formula  symmetry  theory  remark  result
trigonal Al2Ga2ZnSr  P-3m1  ML-DFT-r2SCAN  -  shear elastic modulus 23 GPa
BaUP2S8  P42/mbc  ML-DFT-HSE06  -  estimated bandgap 2.7 eV
tetragonal In4RhLi  I4/mcm  ML-r2SCAN+rVV10  -  ΔEf -0.3 eV/atom
1L InSe on a PdBi2 electrode  -  ML-r2SCAN+rVV10 with HSE06 band edges  this method failed a lab check  φBn 0.1 eV